ML-r2SCAN with HSE06 band edges gives interstitial Li in SiC (F-43m) (remark: further charges may be stable) a (0/+1) CTL above the VBM of 2.15 eV.
ML-r2SCAN+rVV10 with HSE06 band edges predicts that an aluminum self-interstitial (Al_i) in ordered Ga0.5Al0.5As (I-42d) (remark: further charges may be stable) has a (0/+1) CTL above the VBM of 1.97 eV.
ML-HSE06 gives carbon substituting for nitrogen (C_N) in Ga2MgGeN4 (I-42m) (remark: further charges may be stable) a (0/+1) CTL above the VBM of 0.13 eV.
ML-HSE06 predicts that Sr on K's site in K2US4 (I4/mmm) (remark: further charges may be stable) has a (0/+1) CTL above the VBM of 1.27 eV.
ML-HSE06 predicts that interstitial H in CdInPS (R3m) (remark: further charges may be stable) has a (0/+1) CTL above the VBM of 1.57 eV.
ML-DD-RSH-CAM gives a nitrogen vacancy defect (Vac_N) in ZnSr4Si2N6 (Fddd) (remark: further charges may be stable) a (0/+1) CTL above the VBM of 2.88 eV.
ML-DD-RSH-CAM predicts that a hafnium self-interstitial (Hf_i) in WHfCaO6 (P-31c) (remark: further charges may be stable) has a (0/+1) CTL above the VBM of 5.34 eV.
ML-DD-RSH-CAM predicts that magnesium substituting for lithium (Mg_Li) in Li2PtI6O18 (P3) (remark: further charges may be stable) has a (0/+1) CTL above the VBM of 2.90 eV.
ML-r2SCAN with HSE06 band edges gives nickel substituting for gallium (Ni_Ga) in Cr2GaRbO8 (C2/m) (remark: further charges may be stable) a (0/+1) CTL above the VBM of 1.15 eV.
ML-DD-RSH-CAM gives an arsenic-on-gallium antisite defect (As_Ga) in In2GaAs3 (Cc) (remark: further charges may be stable) a (0/+1) CTL above the VBM of 0.68 eV.
ML-r2SCAN with HSE06 band edges predicts that interstitial hydrogen (H_i) in Zn4O9As2 (P2_1/c) (remark: further charges may be stable) has a (0/+1) CTL above the VBM of 3.70 eV.
ML-HSE06 predicts that strontium substituting for silver (Sr_Ag) in ordered AgInSe0.5S1.5 (C2) (remark: further charges may be stable) has a (0/+1) CTL above the VBM of 1.35 eV.